- tetragonal NaSi2B7H20N24 [I-42m, no. 121]: ML-r2SCAN+rVV10 single-crystal elastic constant C11 89 GPa
- orthorhombic NbTi2 [Cmcm, no. 63]: ML-DFT (r2SCAN) single-crystal elastic constant C11 185 GPa
- triclinic C20H24N2O14Na2 [P-1, no. 2]: ML-r2SCAN+rVV10 single-crystal elastic constant C11 29 GPa
- Hf3Si2TeIr2Au4 [C2/m]: ML-DFT (r2SCAN) single-crystal elastic constant C11 216 GPa
- Ba2Mg8Zr3Zn2Pt2 [P1]: ML-DFT (r2SCAN) single-crystal elastic constant C11 84 GPa
- trigonal Sc8Zn2C3Ca3 [P-3m1, no. 164]: ML-DFT (r2SCAN) single-crystal elastic constant C11 131 GPa
- Ta3Zn3Fe2BiO15 [P42/mnm]: ML-r2SCAN+U single-crystal elastic constant C11 296 GPa
- monoclinic BaCuO3 [Cm, no. 8]: ML-r2SCAN+U single-crystal elastic constant C11 113 GPa
- tetragonal Y2RhZn7 [P-4m2, no. 115]: ML-DFT (r2SCAN) single-crystal elastic constant C11 101 GPa
- orthorhombic AuAsS [P2_12_12, no. 18]: ML-DFT (r2SCAN) single-crystal elastic constant C11 51 GPa
- tetragonal Zr2ScMn2Si6 [P4/mmm, no. 123]: ML-DFT (r2SCAN) single-crystal elastic constant C11 279 GPa
- tetragonal SrNiNb5 [P4/mmm, no. 123]: ML-DFT (r2SCAN) single-crystal elastic constant C11 201 GPa
- orthorhombic CaLa3NiPd11 [Fmm2, no. 42]: ML-DFT (r2SCAN) single-crystal elastic constant C11 168 GPa
- tetragonal ordered Ba0.5Ca0.5F2 [I4_1/amd, no. 141]: ML-DFT (r2SCAN) single-crystal elastic constant C11 114 GPa
- CrRu6Al5 [Immm]: ML-DFT (r2SCAN) single-crystal elastic constant C11 393 GPa
- tetragonal LaRhB [P4/nmm, no. 129]: ML-r2SCAN+rVV10 single-crystal elastic constant C11 199 GPa